Estimates for ideal, clean interfaces

{"formula": "ZrMo2 (110)/CdTe (110) stack", "xc": "ML-predicted r2SCAN+rVV10", "remark": "this method failed a lab check: work of separation", "work per unit area to separate the interface into two free surfaces [J/m2]": 2.1}
{"formula": "R-3m SrSn2As2(0001) on R-3c NaNO3(0001)", "xc": "ML-predicted r2SCAN+rVV10", "remark": "this method failed a lab check: work of separation", "work per unit area to separate the interface into two free surfaces [J/m2]": 0.22}